Estimates, from a fitted model

ML-estimated fundamental band gap [eV]
Cs2Se: 3.26
Ga4Sr5Se4S7: 2.84
Rh3Bi4Ta3Mg6O24: 2.03
Gd(InSe2)3: 1.06
Nb3LaSr3Te12 [R-3, #148]: 0.52
In0.09Ga0.91As0.9P0.1: 1.42
W2Rb2O7: 3.59
Co0.94Fe0.06Cl2 [P-3m1, #164]: 3.84
LiGe1.8C0.2N3: 4.03
Ge0.7Pd0.3O2: 2.15
Mg0.31Ga1.69O3: 5.14
Mg0.873Cu0.097Fe1.98O4: 1.92
In0.8Ga0.2As0.5P0.5: 1.12
KNd3SiO7: 5.43
BaY2Al0.2Te3.8: 1.40
Bi2CuTl4Cl12: 1.96
FeBi(SO3)3: 2.61
In32Te21C6: 0.63
CsHfAsO5: 5.00
VCd2N3: 1.76
Ag3O4Fe: 0.89
SnAg2Te3 [Cc, #9]: 0.20
Cs2RbBiCl6: 3.34
Cd3SmP3: 0.89
B0.6Ga0.4N: 4.99
SnCs2P2: 1.69
Ba0.95Sr0.05SiN2 [Cmce, #64]: 4.08
Sr1.4Ba0.6YGaTe5: 1.09
Ag2FeGe2TeO9: 2.34
Sr0.95Zn0.05S: 4.13
GeAsS: 1.87
HoVMo2O8: 1.11